Machine-learning estimates, not calculations

ML-estimated HSE06 gives Al on Si's site next to I on O's site in α-quartz SiO2 (remark: shallow levels aren't counted) a ε(+2/+1) − E_V of 0.81 eV.
surrogate HSE06 gives the K interstitial as a nearest neighbour of N substituting for O in θ-Al2O3 (remark: shallow levels aren't counted) a +1/0 charge-state transition energy above the VBM of 1.91 eV.
surrogate HSE06 predicts that an extra O atom between lattice sites and a single K atom replacing Y side by side in cubic Y2O3 (remark: shallow levels aren't counted) has a E(-2/-4) − E_VBM of 2.75 eV.
surrogate HSE06 gives In on the Cd sublattice adjacent to Br substituting for Te in zinc-blende CdTe (remark: shallow levels aren't counted) a position of the +2/0 level above the VBM of 1.34 eV.
estimated HSE06 predicts that substitutional Nb on the Al site paired with the Mn_i defect at nearest-neighbour distance in zinc-blende AlAs (space group F-43m) (remark: shallow levels aren't counted) has a position of the 0/-1 level above the VBM of 1.95 eV.
ML-predicted HSE06 gives one Ca atom in place of a host Si atom adjacent to the Si interstitial in β-Si3N4 (remark: shallow levels aren't counted) a transition level above valence band (+1/0) of 1.13 eV.
ML-predicted HSE06 gives a complex of a Li atom occupying a Ga site and an O atom at an interstitial site in β-Ga2O3 (remark: shallow levels aren't counted) a thermodynamic charge transition level (0/-1) from the valence band of 1.85 eV.
ML-estimated HSE06 gives the Y_Sn substitutional defect and a single Mg atom replacing Sn side by side in litharge-type SnO (remark: shallow levels aren't counted) a transition level above valence band (+1/-1) of 0.22 eV.
ML-predicted HSE06 gives one Mn atom in place of a host Ga atom and the Nb_Ga substitutional defect on neighbouring sites in wurtzite GaN (space group P63mc) (remark: shallow levels aren't counted) a transition level above valence band (+1/0) of 2.45 eV.
ML-HSE06 predicts that interstitial K next to interstitial N in 4H-SiC (remark: shallow levels aren't counted) has a +2/+1 thermodynamic level (from VBM) of 0.47 eV.
ML-estimated HSE06 predicts that a complex of gallium replacing a tellurium atom and interstitial hydrogen in zinc-blende ZnTe (remark: shallow levels aren't counted) has an energy of the 0/-2 transition above the valence band top of 1.71 eV.
ML-predicted HSE06 predicts that a complex of a single Li atom replacing Zn and Mg occupying one Zn site at nearest-neighbour separation in zinc-blende ZnSe (remark: shallow levels aren't counted) has a transition level for 0/-1 relative to the VBM of 0.01 eV.
ML-estimated HSE06 gives a complex of lanthanum in place of one molybdenum atom and a beryllium atom at an interstitial site in bulk 2H-MoS2 (remark: shallow levels aren't counted) an energy of the +1/0 transition above the valence band top of 1.44 eV.
ML-predicted HSE06 gives a complex of an O_Si substitution and interstitial Ni in diamond cubic Si (space group Fd-3m) (remark: shallow levels aren't counted) a ε(0/-1) referenced to the valence band edge of 0.98 eV.
estimated HSE06 predicts that a nearest-neighbor pair of substitutional silicon on the tungsten sublattice and gallium on the tungsten site in 2H-WS2 (remark: shallow levels aren't counted) has a -1/-2 level, VBM-referenced of 0.56 eV.
estimated HSE06 gives a single Be atom replacing Si directly beside interstitial C in Si2N2O (space group Cmc21) (remark: shallow levels aren't counted) a ε(+2/+1) referenced to the valence band edge of 0.15 eV.
ML-HSE gives the complex formed by a carbon dopant on an oxygen site and a vanadium interstitial in rutile SnO2 (space group P4_2/mnm) (remark: shallow levels aren't counted) an ε(+/-) − E_v of 2.81 eV.
surrogate HSE06 predicts that a nearest-neighbor pair of magnesium at a zirconium site and magnesium on the zirconium site in zircon, ZrSiO4 (remark: shallow levels aren't counted) has a transition level above valence band (+1/0) of 0.23 eV.
ML-HSE06 gives the nearest-neighbour pair of a vacancy left by a missing O atom and C on the O sublattice in bromellite (BeO) (remark: shallow levels aren't counted) a +4/+3 ionization level above the VBM of 1.33 eV.
estimated HSE06 gives the B_W-Nb_W complex in 2H-WSe2 (space group P63/mmc) (remark: shallow levels aren't counted) a ε(0/-1) − E_V of 0.21 eV.
ML-predicted HSE06 predicts that Be on Hf's site next to Zr on Hf's site in hafnon, HfSiO4 (remark: shallow levels aren't counted) has a -1/-2 level relative to the VBM of 1.34 eV.
estimated HSE06 gives Sc on Ge's site next to Se on Si's site in zinc-blende SiGe (space group F-43m) (an ordered alloy) (remark: shallow levels aren't counted) a ε(0/-1) above the valence band maximum of 1.02 eV.
ML-predicted HSE06 gives Cl on O's site next to Ga on Mg's site in rock-salt MgO (remark: shallow levels aren't counted) a thermodynamic +2/0 level above the valence band of 5.01 eV.
ML-predicted HSE06 gives a complex of a single K interstitial and one Ni atom in an interstitial position at nearest-neighbour separation in h-BN (space group P63/mmc) (remark: shallow levels aren't counted) a (+2/+1) level measured from the valence band maximum of 1.28 eV.